Neural-network predictions for real and hypothetical materials (not first-principles results).

ML-r2SCAN shifted to the HSE06 gap run on ZnInGaSeS3 (P1) finished: absorption coefficient at 589 nm from direct transitions = 0 per μm
ML-DFT-r2SCAN run on Sc2TiNbMoIn (Pm) finished: electronic density of states N(E_F) with SO coupling = 0.8 per eV per atom
ML-DFT-HSE06 run on Sc3AsO3 (C2/m) finished: refractive index = 2.7
ML-r2SCAN+rVV10 run on RbNiPaTe3 (P21/m) finished: imaginary part of the dielectric constant due to interband transitions at 1.5 eV = 5.8